Machine-learning estimates, not calculations

A15 Nb3Te (111)/face-centered cubic Ni (111) stack | ML-predicted r²SCAN+rVV10 | interfacial work of separation: 3.7 J/m2